Q: What does ML-r2SCAN+rVV10 give for triclinic prilocaine (C$_{13}$H$_{20}$N$_{2}$O) [P-1]?
A: The effective mass of electrons is 6 m₀.

Q: What does ML-r2SCAN+rVV10 give for triclinic C$_{30}$H$_{24}$NiN$_{4}$O$_{14}$ [P-1]?
A: The effective mass of electrons is 7 m₀.